- β-Ga2O3(100)–ErPt3 interface: ML-r²SCAN with HSE06 band edges (remark: this method failed a lab check; 4f levels left out) electron barrier 0.37 eV
- KLi2As (Pmmn), antisite K on the As sublattice (K_As), in the growth that favours it most: ML-r²SCAN with HSE06 band edges (remark: further charges may be stable) formation energy with Fermi level in mid gap 2.08 eV
- Zr2MoC3 (P63/mmc), paired Zr-on-Mo and Mo-on-Zr antisites, charge: 0: ML-DFT (r2SCAN) energy to exchange two nearby atoms 1.85 eV
- Al-Si-Y-O-N glass (cation ratio Al:Si:Y = 67:24:9, N/(N+O) = 0.65): ML-r²SCAN+rVV10 (remark: a learned potential made the glass) density 3.34 g/cm³
- Y3Pt2Ag (Cmmm): ML-DFT (r2SCAN) predicted band gap 0.00 eV
- non-crystalline Ir–Nb–Zr (76 at.% Ir, 17 at.% Nb and 7 at.% Zr): ML-DFT (r2SCAN) (remark: a learned potential made the glass) formation energy -0.33 eV/atom
- monolayer SnO on a TiS2 electrode: ML-r²SCAN+rVV10 with HSE06 band edges (remark: this method failed a lab check) electron barrier 3.22 eV
- Ti3Ge(101) deposited on InF3(0001): ML-r²SCAN+rVV10 (remark: this method failed a lab check) work of separation 3.68 J/m²